Mg3Zr2S7 (C222, no. 21), (021) face, from the bulk band edges | ML-DFT-HSE06 | E_vac − E_VBM 6.64 eV
Zn2AsN3 (Cmc21, no. 36), (100) face, from the bulk band edges | ML-DFT-r2SCAN | E_vac − E_VBM 5.73 eV